Estimates, from a fitted model

# ML-estimated energy gap [electronvolts]; ML-estimated tensile modulus [gigapascals]
CeTl2As2S7: 1.85, 33.5
RbNd(TeO$_3$)$_2$: 3.55, 53
Na$_3$CoC$_6$N$_{5.4}$O$_{0.6}$ [No. 162]: 3.75, 26.4
AsPbSe$_3$: 1.19, 37.4
NbTlS3: 0.87, 46.0
Zn(ClO$_3$)$_2$: 6.94, 32.7
Sr0.6Ba0.4AgAs: 0.61, 79
GaBiSe$_3$ [No. 164]: 1.21, 40.9
AgCo(TeO4)2 [C2/m]: 1.84, 123
Na0.02ScTl0.98S2: 1.51, 75
BSi$_{18}$Br$_{10}$F$_5$: 1.79, 24.9
BaBe$_2$TeN$_4$: 2.54, 146
AlSiAgSe$_4$: 2.90, 52
Li$_5$Ni$_2$Ge$_2$F$_{17}$: 5.88, 84
ZnSe$_{0.94}$O$_{0.06}$ [No. 186]: 2.53, 76
NaTaSi0.3Ge0.7O5: 4.45, 137
Cs$_3$Al$_{0.8}$Ga$_{0.2}$Ge$_2$O$_7$: 5.07, 56
InBr$_{0.9}$F$_{0.1}$Cl$_2$: 4.15, 21.0
SrBi$_2$SnSe$_6$: 0.64, 44.5
Cl6Cs2InRb: 4.88, 20.3
Rb$_4$Yb$_2$Sb$_4$S$_{11}$: 1.72, 36.6
ordered Zn$_{0.5}$Hg$_{1.5}$TeCl$_2$: 2.58, 27.7
InLiO4Zn2: 3.25, 120
Ba$_2$MoS$_5$Se: 1.82, 39.2
Li0.9Sr0.1Ge1.8Al0.2N3: 3.85, 203
KErZnTe$_3$: 1.75, 35.3
LaHO$_2$ [No. 62]: 5.38, 92
Sn$_4$SeBr$_6$: 2.47, 23.9
W$_{0.96}$Mg$_{0.04}$O$_2$ [No. 92]: 0.93, 241
In1.6Ga0.4O3: 3.24, 188
Cd$_{0.9}$Ca$_{0.1}$O: 2.69, 111
Rb$_2$Sn(PSe$_3$)$_2$: 2.01, 21.7